Estimates for ideal, clean interfaces

At the ML-estimated r2SCAN+rVV10 level, P4/mmm CoPt(101) on Im-3m Nb(110) shows a W_sep of 4.9 J m⁻².
According to ML-estimated r2SCAN+rVV10, hexagonal TaSi2(0001) on top of hexagonal YGa2(0001) has a W_sep of 2.9 J m⁻².
According to ML-estimated r2SCAN+rVV10, R-3m PdCoO2(01-15) on P4/mbm YB4(100) has a W_sep of 3 J m⁻².
At the ML-estimated r2SCAN+rVV10 level, L12 Ni3Si(100) on top of β-Mo2N(001) shows a W_sep of 3.9 J m⁻².